At the ML-r2SCAN+rVV10 level, Ti2MoPt(2 2 1) surface (Fm-3m, No. 225) shows an E_surf of 3.04 J m-2. At the ML-r2SCAN meta-GGA level, the (10-12) surface of CaZn2Si3Ge (P63/mmc) shows an E_surf of 0.88 J m-2.